# A fitted model's guesses

monoclinic Sr₂₁Nb₇MoO₄₅ (111) [P2₁/c] by ML-DFT (r2SCAN) → surface energy 0.87 J m⁻²
a-Al₀.₈₂Ti₀.₁₂Si₀.₀₆O₁.₅₉ by ML-DFT (r2SCAN) (remark: a learned potential made the glass) → energy of formation per atom -3.11 eV atom⁻¹